Estimates from a network trained on simulations for materials that may not exist (not first-principles results).

Compound & Symmetry & System & Method & Remark & Result \\
\hline
MgO (magnesium oxide) & Fm-3m & O self-interstitial (O_{i}), in the growth limit that most favours this defect & ML-r²SCAN with HSE06 band edges & further charges may be stable & formation energy with Fermi level in mid gap 3.86 eV \\
AgInSe2 (silver indium selenide) & I-42d & In self-interstitial (In_{i}), in the growth limit that most favours this defect & ML-r²SCAN with HSE06 band edges & further charges may be stable & formation energy with Fermi level in mid gap 1.88 eV \\
ThBeSiO5 & P21/c & Ta substitutional on Th (Ta_{Th}) & an ML model of the study of a defect (r²SCAN, against HSE06's band edges) & further charges may be stable & defect's formation energy in mid-gap, under the growth that favours it 1.48 eV \\
La12EuSc3O24 & R32 & F on O's site, in the growth that favours it most & ML-r²SCAN with HSE06 band edges & further charges may be stable & formation energy with Fermi level in mid gap -1.05 eV \\
Sc2GeTe4 & C2/m & Li on Ge's site & an ML model of the study of a defect (r²SCAN+rVV10, against HSE06's band edges) & further charges may be stable & defect's formation energy in mid-gap, under the growth that favours it -0.30 eV \\
HfNa2Si2O7 & P-1 & Li substitutional on Na (Li_{Na}), in the growth limit that most favours this defect & ML-r²SCAN with HSE06 band edges & further charges may be stable & formation energy with Fermi level in mid gap 0.45 eV \\
ordered Ti0.5Zr0.5O2 & P-4m2 & Sb substitutional on Zr (Sb_{Zr}), in the growth limit that most favours this defect & ML-r²SCAN with HSE06 band edges & further charges may be stable & formation energy with Fermi level in mid gap -0.29 eV \\
orthorhombic Mo3Al2O12 & - & Fe substitutional on Mo (Fe_{Mo}), in the growth limit that most favours this defect & ML-r²SCAN with HSE06 band edges & further charges may be stable & formation energy with Fermi level in mid gap 3.88 eV \\